Surrogate-model predictions

Formula & Symmetry & Case & Method & Result \\
\hline
zinc-blende GaAs & - & B atom occupying a Ga site paired with a F interstitial & surrogate HSE06 & complex binding energy for total charge +1 0.27 eV \\
tetragonal SrTiO3 & I4/mcm & La on Ti's site next to interstitial Ni & ML-predicted HSE06 & binding energy with pair and constituents neutral 2.5 eV \\
zinc-blende ZnS & F-43m & nearest-neighbour pair of a single Be atom replacing Zn and the Sc-on-Zn substitution & ML-predicted HSE06 & binding energy for all-neutral constituents 0.19 eV \\
β-Ga2O3 & - & Re at a site normally held by Ga directly beside Fe at a site normally held by Ga & estimated HSE06 & stabilization energy of the pair in Fe_Ga(-1) + Re_Ga(0) → Fe_Ga–Re_Ga(-1) 0.19 eV \\
rhombohedral LaAlO3 & - & cadmium on the aluminum site paired with interstitial carbon & surrogate HSE06 & binding energy (positive if they attract) (Fermi level at the valence band's top) -0.06 eV \\
zinc-blende InP & - & complex of W substituting for In and a single C atom replacing P at nearest-neighbour separation & ML-predicted HSE06 & binding energy for E_F pinned at the conduction band's bottom 0.47 eV \\
polar orthorhombic HfO2 & - & Hf at a site normally held by O paired with Lu at a site normally held by Hf at nearest-neighbour distance & surrogate HSE06 & binding energy (positive if they attract) (Hf_O(+6) + Lu_Hf(-1) → Hf_O–Lu_Hf(+5)) 1.45 eV \\
anatase TiO2 & - & Na_Ti-Y_Ti complex & ML-estimated HSE06 & binding energy (positive if they attract) (Na_Ti(+1) + Y_Ti(0) → Na_Ti–Y_Ti(+1)) 0.38 eV \\